Machine-learning estimates, not calculations

Within ML-estimated HSE06, the Fe_i defect adjacent to Pd on the Si sublattice in diamond cubic Si (Fd-3m) is found to have a complex binding energy, Pd_Si(-1) + Fe_i(0) → Pd_Si–Fe_i(-1) of 0.88 eV.